Q: What does ML-r²SCAN+U give for triclinic Li2Ni3O6 (P-1, no. 2) (300 K)?
A: The median mean free path of heat carriers is 28.4 nm.

Q: What does ML-r²SCAN give for trigonal CoAl2Ge2O8 (P-3, no. 147) (300 K)?
A: The median mean free path of heat carriers is 66 nm.

Task: estimate the ML-r²SCAN result for monoclinic GeTaO4 (C2/c, no. 15) (300 K).
Answer: median mean free path of heat carriers 28.8 nm

Task: estimate the ML-r²SCAN result for monoclinic Bi3MoO6Cl3 (C2/m, no. 12) (300 K).
Answer: median mean free path of heat carriers 5.4 nm

Task: estimate the ML-r²SCAN result for cubic LaRhSe (F-43m, no. 216) (300 K).
Answer: median mean free path of heat carriers 4.9 nm

Task: estimate the ML-r²SCAN result for tetragonal Tb2In3Mo2O12F3 (I4mm, no. 107) (300 K).
Answer: median mean free path of heat carriers 24.7 nm

Task: estimate the ML-r²SCAN+rVV10 result for orthorhombic Tm2OTe2 (Ibam, no. 72) (300 K).
Answer: median mean free path of heat carriers 12.7 nm

Q: What does ML-r²SCAN give for trigonal CaAl2Ge2O8 (P-3, no. 147) (300 K)?
A: The median mean free path of heat carriers is 34.7 nm.